Compound	Method	Remark	Result
P4_2/nmc ZrO2(001)/F-43m CdSe(110) heterostructure	ML-r2SCAN+rVV10 with HSE06 band edges	-	valence band discontinuity ΔEv (positive if higher in ZrO2) -2.55 eV
R-3c Cr2O3(01-12)/R-3c AlF3(10-11) heterostructure	ML-r2SCAN+rVV10 with HSE06 band edges	-	valence band discontinuity ΔEv (positive if higher in Cr2O3) 3.94 eV
F-43m CdTe(110)/Pnma YAlO3(110) heterostructure	ML-r2SCAN+rVV10 with HSE06 band edges	-	valence band discontinuity ΔEv (positive if higher in CdTe) 2.78 eV
F-43m CuBr(110)/F-43m BeS(110) heterostructure	ML-r2SCAN+rVV10 with HSE06 band edges	-	valence band discontinuity ΔEv (positive if higher in CuBr) 1.32 eV
Fm-3m LiCl(100) on I-42d ZnCN2(110)	ML-r2SCAN+rVV10 with HSE06 band edges	-	valence band discontinuity ΔEv (positive if higher in LiCl) -0.82 eV
I4_1/amd ZrSiO4(110)/R-3c Al2O3(01-12) heterostructure	ML-r2SCAN+rVV10 with HSE06 band edges	-	valence band discontinuity ΔEv (positive if higher in ZrSiO4) -0.47 eV
R-3m RbTbSe2(10-11)/Ia-3 Lu2O3(100) heterostructure	ML-r2SCAN+rVV10 with HSE06 band edges	4f levels left out	valence band discontinuity ΔEv (positive if higher in RbTbSe2) 2.00 eV
R-3c InF3(01-12)/P2_1/c ZrO2(11-1) heterostructure	ML-r2SCAN+rVV10 with HSE06 band edges	-	valence band discontinuity ΔEv (positive if higher in InF3) -2.74 eV